Estimated by a model fitted to DFT

Nb<sub>2</sub>Se(100)/Lu(0001) / estimated r2SCAN+rVV10 / work of separation 2.63 J/m²
Cmcm TiSi2(010) on Fddd TiGe2(111) / estimated r2SCAN+rVV10 / work of separation 2.64 J/m²
TiN(001) coating on anti-anatase-structured Mo<sub>2</sub>N(101) / estimated r2SCAN+rVV10 (remark: this method has passed no lab check, and failed one on pairs that react) / work of separation 2.84 J/m²
Hf(0001) coating on B-terminated aluminium diboride-structured MgB<sub>2</sub>(10−14) / estimated r2SCAN+rVV10 (remark: this method has passed no lab check, and failed one on pairs that react) / work of separation 3.52 J/m²